Estimated by a model fitted to DFT

monoclinic HfO2, single O vacancy immediately neighbouring an interstitial Na atom / estimated HSE06 / binding energy for E_F pinned at mid-gap: -0.13 eV